Estimates for ideal, clean interfaces

1. F-43m GaP(111)B/Fm-3m LiI(111) junction: ML-estimated r2SCAN+rVV10 work of separation 0.59 J/m²
2. Cmc2_1 Ag5SbS4(010)/P-3m1 CaMg2As2(0001) junction: ML-estimated r2SCAN+rVV10 work of separation 0.54 J/m²